Estimates for ideal, clean interfaces

{"compound": "trigonal Ta₂C(0001) deposited on tetragonal Ga₂AsP(112) [zincblende (110)]", "method": "ML-estimated r²SCAN+rVV10", "remark": "this method failed a lab check: work of separation", "work of separation W_sep [J/m^2]": 3.2}
{"compound": "orthorhombic NiGe(101) deposited on trigonal AgScSe₂(0001)", "method": "ML-estimated r²SCAN+rVV10", "remark": "this method failed a lab check: work of separation", "work of separation W_sep [J/m^2]": 1.4}
{"compound": "Be(0001)/KBr(001)", "method": "ML-estimated r²SCAN+rVV10", "remark": "this method failed a lab check: a work of adhesion's change between two substrates", "work of separation W_sep [J/m^2]": 0.3}
{"compound": "I4/mmm NbPd3(101) on I4/mmm Sr4As2O(001)", "method": "ML-estimated r²SCAN+rVV10", "remark": "this method failed a lab check: work of separation", "work of separation W_sep [J/m^2]": 1.7}